Estimated by a model fitted to DFT

cubic Nb3Te(110) on a trigonal BaMg2As2(10-11) substrate by ML-predicted r²SCAN+rVV10 (remark: this method failed a lab check: work of separation) -> W_sep 2.06 J m-2
tetragonal hafnium dihydride (112) on an orthorhombic Ir2Si(001) substrate by ML-predicted r²SCAN+rVV10 -> W_sep 3.46 J m-2